Compound	Space group	Case	Functional	Result
ScHBr2	R3m	temperature: 300	ML-r2SCAN+rVV10	isotopically pure average lattice thermal conductivity at 300 K (r2SCAN, BTE) 10.9 W/(m·K)
hexagonal TeS7	P63/mmc, #194	temperature: 300	ML-r²SCAN	isotopically pure average lattice thermal conductivity at 300 K (r2SCAN, BTE) 1.12 W/(m·K)
rhombohedral CaCu3MnTc3O12	R-3, #148	at T = 300 K	ML-r2SCAN+U	lattice thermal conductivity without isotope scattering 3.8 W/(m·K)
orthorhombic Rb2LiBiS3	Pnma, #62	-	ML-r²SCAN	isotopically pure average lattice thermal conductivity at 300 K (r2SCAN, BTE) 0.60 W/(m·K)